This document contains no calculations or measurements, only machine-learned estimates of what each named method would give. Some random noise has been added.

Checked the ML-r2SCAN interface segregation energy (referenced to the dopant inside the semiconductor, negative if the best interface site attracts it) for the Ta5Si3 (relaxed from COD 1528331)/Si(111) interface with the H_i defect (remark: an idealized interface) and got -1.60 eV.
The pairwise binding energy that ML-HSE06 assigns to the first-neighbour pair formed by the Ti_Te substitutional defect and one Li atom adsorbed on the sheet in monolayer MoTe2 (remark: all defects neutral) is about 1.1 eV.
With ML-HSE06, the pair binding strength (energy by which the neutral pair lies below its separate neutral constituents) for the nearest-neighbour configuration of one B atom in an interstitial position and an extra Cl atom between lattice sites in cubic BN is 3.3 eV.
The value we adopt for the ML-r2SCAN segregation energy per dopant atom of the YIn3/Ge(111) heterointerface hosting an extra F atom between lattice sites (remark: an idealized interface) is -2.8 eV.
If ML-r2SCAN is used for MoSi-ended A15-type Mo3Si(001) covered first with 1.00 ML of N and then with Ta(110) (remark: not checked against measurements), the resulting work of separation (relaxed, with the impurity staying on whichever surface gives the lower energy) is 1.9 J/m².
Note on a single B interstitial at the plane of contact between Gd5Si3 and Si(111) (remark: an idealized interface): interface segregation energy with ML-r2SCAN is -4.2 eV.
The total binding energy (neutral cluster relative to all its separate neutral parts, positive if bound) obtained with ML-HSE06 for a dopant-vacancy complex of composition AsIn3V in Ge is 4.4 eV.
Next is the Sn_Si substitutional defect in the interfacial region of RhSi (FeSi type)/Si(001) (remark: an idealized interface), where ML-r2SCAN puts the solute segregation energy (energy with the dopant at its preferred interface site less that with it in the semiconductor) at about -1.1 eV.
Note on the Cl_i defect at the interface of Ni2Si (Co2Si type) on Ge(110) (remark: an idealized interface): dopant segregation energy (best interface site relative to the semiconductor interior, negative if the interface is preferred) with ML-r2SCAN is -2.6 eV.
ML-r2SCAN predicts the interface segregation energy (lowest-energy interface site minus semiconductor bulk site) for the Te-on-Si substitution at the Ca/Si(110) interface (remark: an idealized interface) to be -4.1 eV.
The short answer is that the ML-r2SCAN segregation energy (energy change on moving the dopant from inside the semiconductor to its most stable interface site) for the Zn interstitial where YGe (CrB type) meets SiGe(001) (remark: an idealized interface) is -1.8 eV.
